Estimated by a model fitted to DFT

| crystal | method | work of interfacial separation [J m-2] |
|---|---|---|
| CsAuCl3(112)/Cs2ZrCl6(110) | surrogate r2SCAN+rVV10 | 0.18 |